# Output of a DFT surrogate for real and hypothetical materials

P-3m1 SrZn2P2(0001) on P63/mmc MoSe2(0001) was studied in ML-r2SCAN+rVV10 with HSE06 band edges, where its valence offset (film less substrate) equals 0.61 eV.

Within ML-r2SCAN+rVV10 with HSE06 band edges, cubic SrS(100) covered by hexagonal InN(10-10) is found to have a valence offset (film less substrate) of 0.54 eV.

rhombohedral Bi2Te3(0001) covered by matlockite-type BaHCl(001) was studied in ML-r2SCAN+rVV10 with HSE06 band edges, where its valence offset (film less substrate) equals -0.98 eV.

K2NiF4-type Ba2ZrS4(001) covered by tetragonal CsAgO(110) was studied in ML-r2SCAN+rVV10 with HSE06 band edges, where its valence offset (film less substrate) equals -0.44 eV.

Within ML-r2SCAN+rVV10 with HSE06 band edges, rhombohedral Bi2Se3(0001) covered by C-type Lu2Si2O7(110) is found to have a valence offset (film less substrate) of -2.12 eV.

Within ML-r2SCAN+rVV10 with HSE06 band edges, grossite CaAl4O7(110) covered by cubic GaP(100), lattice match 2 is found to have a valence offset (film less substrate) of 3.11 eV.

tetragonal Ca4Sb2O(001) covered by trigonal MgCl2(0001) was studied in ML-r2SCAN+rVV10 with HSE06 band edges, where its valence offset (film less substrate) equals -5.47 eV.

P63mc GaN(10-10) on I4/mmm Ba2PbO4(001) was studied in ML-r2SCAN+rVV10 with HSE06 band edges, where its valence offset (film less substrate) equals 1.36 eV.